compound & space group & case & theory & remark & result \\
\hline
O5PtSe2 (001) & C2/c & - & ML-r2SCAN+rVV10 & - & surface formation energy 0.24 J m-2 \\
Li4OSr (121) & Pmmm & - & ML-r2SCAN & - & E_vac − EF 2.66 eV \\
junction between InPSb (Sb fraction 0.125) and Al0.75Ga0.25As0.8125P0.1875 (substrate: In0.6875Al0.3125As(110)) & - & - & ML-HSE06 with spin–orbit coupling & this method failed a lab check & conduction band offset of the second layer with respect to the first layer 0.37 eV \\
junction between AlGaN (Al fraction 0.25) and Mg0.0625Cd0.0625Zn0.875O (substrate: AlN(0001)) & - & - & ML-HSE06 with spin–orbit coupling & this method failed a lab check & valence band offset of the first layer with respect to the second layer -0.33 eV \\
I14Nb3Po2Se3 & F-43m & - & ML-r2SCAN+rVV10 & - & electron effective mass m* 2.14 m_0 \\
FeO6RhTe (121) & P21212 & from the bulk band edges & ML-r2SCAN+U+rVV10 & - & ionisation energy 6.85 eV \\
InO12Sr4Ta2Tl (001) & I41/a & - & ML-r2SCAN & - & ionisation energy 4.82 eV \\
Rh & - & Sn as a dilute alloying solute & ML-r2SCAN & - & dissolution energy from the elemental solute -0.70 eV \\
CdPd2S4 & P42/mbc & temp. 300 K & ML-r2SCAN & - & kL (no isotope scattering) 5.4 W/m-K \\
BL SnPS3 & - & - & ML-r2SCAN+rVV10 & this method failed a lab check & energy per unit area required to separate the layers 0.241 J m-2 \\
As2SiZn & P-4m2 & temp. 300 K & ML-r2SCAN & - & kL (no isotope scattering) 32.2 W/m-K \\
cubic ScPd3(100)/tetragonal Ca2ZnN2(001) & - & - & ML-r2SCAN+rVV10 with HSE06 band edges & this method failed a lab check & Schottky barrier Φn 0.57 eV \\
Sr3(PO4)2 & R-3m & - & ML-r2SCAN & - & hole mass 3.3 m_0 \\
a-HfAlWOx (Hf:Al:W = 47:41:12) & - & - & ML-r2SCAN with HSE06's shift & a learned potential made the glass; this method failed a lab check & estimated Tauc optical gap 4.30 eV \\
BL ThNBr & - & - & ML-r2SCAN+rVV10 & this method failed a lab check & energy per unit area required to separate the layers 0.368 J m-2 \\
Ga2Ir2Y & I4/mmm & - & ML-r2SCAN & - & bulk modulus K 152 GPa \\
Pd2Ta3W & P-1 & (21-1) surface & ML-r2SCAN & - & E_vac − EF 4.67 eV \\
Sn(100) bonded to tetragonal zirconia-structured ZrO2(001) & - & - & ML-r2SCAN+rVV10 with HSE06 band edges & - & Schottky barrier Φn 1.07 eV \\
C7H7NO3S & P-1 & - & ML-r2SCAN+rVV10 & - & electron effective mass m* 5.4 m_0 \\
CuPd(110) on CuAlO2(01−12) (delafossite structure) & - & - & ML-r2SCAN+rVV10 with HSE06 band edges & - & Schottky barrier Φn 1.89 eV \\
Ca3Ta2O8 & I41/a & - & ML-r2SCAN & - & ε∞ 3.87 \\
GdRbS4 & P4/nbm & - & ML-HSE06 & - & estimated bandgap energy 2.07 eV \\
Fm-3m Pd(100) on I41/a BaMoO4(001) & - & - & ML-r2SCAN+rVV10 & this method failed a lab check & work per unit area to separate the interface into two free surfaces 0.87 J m-2 \\
Mg4HfN4 & Cmcm & N vacancy & ML-HSE06 & further charges may be stable & (+/0) thermodynamic transition level above the valence band edge 2.61 eV \\